At the ML-DFT-r2SCAN level, monoclinic Ba3Ag4Zn2 [C2/m] shows a sunlight absorbed by an opaque piece of 34.8 %.

According to ML-DFT-r2SCAN, hexagonal Bi2AsS [P6_3/mmc] has a sunlight absorbed by an opaque piece of 30.7 %.

According to ML-DFT-r2SCAN, tetragonal TaCoZn2 [P4mm] has a sunlight absorbed by an opaque piece of 43.1 %.

According to ML-DFT-r2SCAN, La2Ni4AlGe3 [P-4m2] has a sunlight absorbed by an opaque piece of 43.6 %.

At the ML-DFT-r2SCAN level, orthorhombic CaNi3Al2 [Cmmm] shows a sunlight absorbed by an opaque piece of 35.6 %.

At the ML-DFT-r2SCAN level, hexagonal Ti6BTe2 [P-62m] shows a sunlight absorbed by an opaque piece of 43.6 %.

At the ML-DFT-r2SCAN level, hexagonal Y3Mg3NiAu2 [P-62m] shows a sunlight absorbed by an opaque piece of 36.1 %.

According to ML-DFT-r2SCAN, tetragonal Hf2PdSn2 [P4/mbm] has a sunlight absorbed by an opaque piece of 48.1 %.

According to ML-DFT-r2SCAN, Cs2IrCuN [C2/m] has a sunlight absorbed by an opaque piece of 62.5 %.

At the ML-r2SCAN+rVV10 level, tetragonal Ag2InSnTe4 [P4/nmm] shows a sunlight absorbed by an opaque piece of 56.2 %.

At the ML-DFT-r2SCAN level, trigonal Mn3HfC2Se2 [P3m1] shows a sunlight absorbed by an opaque piece of 52.7 %.

According to ML-DFT-r2SCAN, orthorhombic SrAg6Sb6 [Immm] has a sunlight absorbed by an opaque piece of 39.1 %.

According to ML-DFT-r2SCAN, monoclinic AuGa2 [C2/c] has a sunlight absorbed by an opaque piece of 27.0 %.

According to ML-DFT-r2SCAN, tetragonal NbPtIrIn [I-4m2] has a sunlight absorbed by an opaque piece of 44.8 %.

According to ML-DFT-r2SCAN, tetragonal Hf4AlAs [I422] has a sunlight absorbed by an opaque piece of 47.5 %.

According to ML-DFT-r2SCAN, tetragonal Ba2Rh3Ge5 [I4/mmm] has a sunlight absorbed by an opaque piece of 44.7 %.

At the ML-DFT-r2SCAN level, Ca2In2Al3 [C2/m] shows a sunlight absorbed by an opaque piece of 36.0 %.

At the ML-DFT-r2SCAN level, orthorhombic Hf2RhN [Cmce] shows a sunlight absorbed by an opaque piece of 44.6 %.

According to ML-DFT-r2SCAN, monoclinic Ag2Pt2As [C2/c] has a sunlight absorbed by an opaque piece of 42.2 %.

At the ML-DFT-r2SCAN level, Mn3Cu8NiBi3P [I4/mmm] shows a sunlight absorbed by an opaque piece of 38.7 %.

At the ML-DFT-r2SCAN level, orthorhombic ScZrIn4 [Cmcm] shows a sunlight absorbed by an opaque piece of 40.2 %.

At the ML-DFT-r2SCAN level, orthorhombic Ba9Fe5Pd13 [Immm] shows a sunlight absorbed by an opaque piece of 51.0 %.

At the ML-DFT-r2SCAN level, hexagonal Sc3Pd2Ag3 [P-62m] shows a sunlight absorbed by an opaque piece of 39.8 %.

According to ML-DFT-r2SCAN, orthorhombic Sc3C3N [Cmcm] has a sunlight absorbed by an opaque piece of 60.0 %.

At the ML-DFT-r2SCAN level, Y8Fe4Sb16Ir3Ru9 [P-4m2] shows a sunlight absorbed by an opaque piece of 49.6 %.

At the ML-DFT-r2SCAN level, monoclinic Y8Ir3Ru12Rh [Pm] shows a sunlight absorbed by an opaque piece of 34.7 %.

At the ML-DFT-r2SCAN level, rhombohedral Sc3ZrPd4 [R-3m] shows a sunlight absorbed by an opaque piece of 38.4 %.

At the ML-DFT-r2SCAN level, monoclinic Nd3Zn3AgSn5 [C2/m] shows a sunlight absorbed by an opaque piece of 41.5 %.

At the ML-DFT-r2SCAN level, ErPdSi5 [P4/mmm] shows a sunlight absorbed by an opaque piece of 36.7 %.

At the ML-DFT-r2SCAN level, orthorhombic RhSn2Zn2 [Cmmm] shows a sunlight absorbed by an opaque piece of 34.3 %.

According to ML-DFT-r2SCAN, monoclinic Mn7W4Au [C2/c] has a sunlight absorbed by an opaque piece of 40.0 %.

According to ML-DFT-r2SCAN, Sc6CoInSb [P-6] has a sunlight absorbed by an opaque piece of 48.5 %.